Values estimated by a neural network for materials that may not exist.

Q: What does ML-r²SCAN+rVV10 give for Ir(001) in contact with AlPO4(10−12) (remark: this method failed a lab check)?
A: The work of interfacial separation per unit area is 0.91 J/m2.

Task: estimate the ML-r²SCAN+rVV10 result for Pt(111) in contact with TeO2(101) (remark: this method failed a lab check).
Answer: work of interfacial separation per unit area 0.91 J/m2

Q: What does ML-r²SCAN+rVV10 give for Zn(0001) in contact with Mo-terminated Mo3Si(001) (remark: this method failed a lab check)?
A: The work of interfacial separation per unit area is 2.70 J/m2.

Task: estimate the ML-r²SCAN+rVV10 result for Na(110) in contact with PbF2(111) (remark: this method failed a lab check).
Answer: work of interfacial separation per unit area 0.60 J/m2

Q: What does ML-r²SCAN+rVV10 give for W(110) in contact with MoO2(−101) (remark: this method failed a lab check)?
A: The work of interfacial separation per unit area is 3.02 J/m2.

Task: estimate the ML-r²SCAN+rVV10 result for Rh(111) in contact with NbO(110) (remark: this method failed a lab check).
Answer: work of interfacial separation per unit area 3.95 J/m2

Q: What does ML-r²SCAN+rVV10 give for TiAl(101) on Y2SiO5(001) (X2 oxyorthosilicate structure) (remark: this method failed a lab check)?
A: The work of interfacial separation per unit area is 1.32 J/m2.

Task: estimate the ML-r²SCAN+rVV10 result for Ag(001) in contact with MgWO4(−111) (remark: this method failed a lab check).
Answer: work of interfacial separation per unit area 0.59 J/m2

Task: estimate the ML-r²SCAN+rVV10 result for Rh(001) in contact with TaC(001) (remark: this method failed a lab check).
Answer: work of interfacial separation per unit area 4.08 J/m2

Q: What does ML-r²SCAN+rVV10 give for Tl(0001) in contact with BaO(110) (remark: this method failed a lab check)?
A: The work of interfacial separation per unit area is 0.80 J/m2.

Task: estimate the ML-r²SCAN+rVV10 result for Fe(110) in contact with Ta-terminated tungsten carbide-type TaN(10−12) (remark: this method failed a lab check).
Answer: work of interfacial separation per unit area 4.27 J/m2

Task: estimate the ML-r²SCAN+rVV10 result for V(110) on Ca-ended CaZrO3(010) (orthorhombic perovskite structure) (remark: this method failed a lab check).
Answer: work of interfacial separation per unit area 1.68 J/m2

Task: estimate the ML-r²SCAN+rVV10 result for Mo(110) in contact with MoSi2(101) (remark: this method failed a lab check).
Answer: work of interfacial separation per unit area 4.60 J/m2

Task: estimate the ML-r²SCAN+rVV10 result for Pt(001) in contact with YF3(001) (remark: this method failed a lab check).
Answer: work of interfacial separation per unit area 0.71 J/m2

Q: What does ML-r²SCAN+rVV10 give for Sn(100) on MgO(110) (rock salt structure) (remark: this method failed a lab check)?
A: The work of interfacial separation per unit area is 1.03 J/m2.

Task: estimate the ML-r²SCAN+rVV10 result for Bi(0001) in contact with W2C(111) (remark: this method failed a lab check).
Answer: work of interfacial separation per unit area 1.78 J/m2

Q: What does ML-r²SCAN+rVV10 give for K(110) on TiO2(100) (rutile structure) (remark: this method failed a lab check)?
A: The work of interfacial separation per unit area is 0.93 J/m2.

Task: estimate the ML-r²SCAN+rVV10 result for Sb(0001) in contact with MgAl2O4(001) (remark: this method failed a lab check).
Answer: work of interfacial separation per unit area 0.31 J/m2

Task: estimate the ML-r²SCAN+rVV10 result for CuAu(101) in contact with La-terminated La2SiO5(010) (remark: this method failed a lab check).
Answer: work of interfacial separation per unit area 0.84 J/m2

Task: estimate the ML-r²SCAN+rVV10 result for Tl(0001) in contact with Nb2O5(110) (remark: this method failed a lab check).
Answer: work of interfacial separation per unit area 0.59 J/m2

Task: estimate the ML-r²SCAN+rVV10 result for Ta(110) in contact with KCl(001) (remark: this method failed a lab check).
Answer: work of interfacial separation per unit area 0.37 J/m2

Q: What does ML-r²SCAN+rVV10 give for Fe(110) on GaPO4(01−12) (berlinite structure) (remark: this method failed a lab check)?
A: The work of interfacial separation per unit area is 1.66 J/m2.

Q: What does ML-r²SCAN+rVV10 give for Ni(001) in contact with Ti-terminated Ti2AlN(0001) (remark: this method failed a lab check)?
A: The work of interfacial separation per unit area is 5.79 J/m2.

Task: estimate the ML-r²SCAN+rVV10 result for Be(0001) in contact with MoN(10−11) (remark: this method failed a lab check).
Answer: work of interfacial separation per unit area 3.23 J/m2